ML-r2SCAN+rVV10 predicts that the LaPb3(111)/RuAl2(001) interface (remark: this method failed a lab check) has an interface separation energy of 1.9 J m-2.